Surrogate-model predictions

| Crystal | Symmetry | Case | Theory | Remark | Result |
|---|---|---|---|---|---|
| c-Si | - | defect pair of Mn in an interstitial position and vanadium in an interstitial position | ML-estimated HSE06 | - | binding energy of the complex for Mn_{i}^× + vanadium_{i}^• → (Mn_{i}-vanadium_{i})^• (> 0 is attractive) 1.11 eV |
| α-quartz SiO2 | P3221 | Zr on Si's site next to interstitial Fe | ML-HSE06 | shallow levels aren't counted | (0/1-) thermodynamic transition level above the valence band edge 7.4 eV |
| Cu2O | Pn-3m | In on Cu's site next to In on Cu's site | ML-predicted HSE06 | - | binding energy of the complex for In_{Cu}^× + In_{Cu}^× → (In_{Cu}-In_{Cu})^× (> 0 is attractive) 0.09 eV |
| YF3 | Pnma | Sn interstitial migration, orthorhombic, +4 charge state | ML-predicted HSE06 | - | migration barrier 2.14 eV |
| GaAs | F-43m | P interstitial migration, zinc-blende, +3 charge state | ML-predicted r2SCAN | - | migration barrier 1.22 eV |
| wurtzite GaN | - | defect pair of Cr in an interstitial position and Li in an interstitial position | estimated HSE06 | - | binding energy of the complex for neutral pair from neutral constituents (> 0 is attractive) 0.43 eV |
| Ga2O3 | C2/m | Fe interstitial migration, β-phase, neutral | ML-r2SCAN | - | migration barrier 0.18 eV |
| ZnTe | F-43m | Si interstitial migration, zinc-blende, +4 charge state | ML-predicted r2SCAN | - | migration barrier 1.31 eV |